Estimates, from a fitted model

# ML-estimated volume per atom [Å³ per atom]; ML-estimated highest phonon frequency [THz]; ML-estimated Debye temperature Θ_D [kelvins]; ML-estimated enthalpy of formation [eV atom⁻¹]; ML-estimated thermal conductivity λ [W/(m K)]
Mn₃CeCa₄O₁₂: 11.38 21.6 550 -2.8 2.5
H₅BrN₃Cl₃O₈ (space group P2₁, monoclinic): 13.81 89.3 219 -0.28 1.3
Cu₃Ga₁₈Tl₄O₄₄: 11.80 23.3 424 -1.7 5.0
Mn₂Lu₂Se₂O₁₃ (space group P1̄, triclinic): 11.96 25.9 417 -2.0 3.1
Gd₂Si₂NiW₆Mo₂: 16.82 11.2 313 -0.24 12
W₈Sb₅: 18.49 7.63 271 0.12 10
Al₂PdS₄: 20.4 15.3 307 -1.1 4.6
CoCu₃Pr: 15.66 7.67 250 -0.12 17
GaH₄W₃IN₂ (space group C2/c, monoclinic): 14.06 65.2 239 -0.26 4.1
GeZr: 18.64 7.94 416 -0.9 16
Cd₂Sr₃Sb₄: 31.7 4.99 201 -0.78 1.0
CdK₂N₂O₁₂Br₂: 15.26 36.9 248 -0.66 1.0
Rb₂Ga₂Sb₃: 33.9 6.89 177 -0.42 1.4
Li6ZrBeH12 (space group I41/amd): 8.56 50.0 645 -0.41 3.0
TlCaCuF7: 13.59 18.1 293 -2.5 1.4
AgBrNF₃ (space group P2₁/m, monoclinic): 17.24 29.4 136 -0.75 0.49